Machine-learning estimates, not calculations

zinc-blende GaSb, Mg at a Ga site next to a vacant Sb site; estimated HSE06 (remark: shallow levels aren't counted); transition level below conduction band (0/-2): 0.2 eV
monoclinic HfO2, B_Hf-Na_Hf complex; ML-HSE06 (remark: shallow levels aren't counted); transition level below conduction band (+1/0): 5.07 eV